Crystal, Symmetry, Functional, Electron effective mass [electron masses]
In₂LiKFr₄Cl₁₂, "P-1, No. 2", ML-r2SCAN+rVV10, 0.6
Sr2CoRhO5, Cmc21, ML-r2SCAN+U, 14
DyRbPo₂, "C2/c, No. 15", ML-DFT (r2SCAN), 0.5
OsTe₁₆S₇O₅₆, "Pm, No. 6", ML-r2SCAN+rVV10, 11
Y3Hf2AsN6, C2/m, ML-DFT (r2SCAN), 0.5
Ni₃Cs₂Ge₃O₁₁, "P4₃32, No. 212", ML-DFT (r2SCAN), 8
Rb₅Cs₃PoI₁₂, "R-3m, No. 166", ML-r2SCAN+rVV10, 1.1
ErAs3O9, C2221, ML-DFT (r2SCAN), 0.5